| Formula | Theory | Remark | Result |
|---|---|---|---|
| amorphous Ta0.45Te0.26La0.2Pb0.09O2.035 | ML-r2SCAN with HSE06's shift | a learned potential made the glass; this method failed a lab check | estimated Tauc band gap 4.13 eV |
| GaN/Ta2Ge2O7 interface | ML-r2SCAN with hybrid band edges | a learned potential made the glass; this method failed a lab check | electron barrier height 1.45 eV |